Surrogate-model predictions

Formula & Space group & Case & Method & Remark & Result \\
\hline
MgO & - & V_O-Hf_Mg associate & ML-hybrid DFT (HSE06) & shallow levels aren't counted & transition level above valence band (+1/0) 5.51 eV \\
cubic Sc2O3 & Ia-3 & Si_Sc-P_Sc associate & estimated hybrid DFT (HSE06) & shallow levels aren't counted & transition level above valence band (+1/-1) 4.67 eV \\